Estimated by a model fitted to DFT

| Formula | Space group | System | Functional | Binding energy (positive if they attract) (O_Si(+1) + Pd_Si(-1) → O_Si–Pd_Si(0)) [eV] |
|---|---|---|---|---|
| 4H-SiC | P6_3mc | Pd-for-Si substitution next to an O-for-Si substitution (Pd_Si–O_Si) | surrogate HSE06 | 1.31 |